Crystal; Symmetry; Functional; Elastic constant (C44) [GPa]
Ti27CoSi2W12; P63/mmc; ML-DFT-r2SCAN; 52.7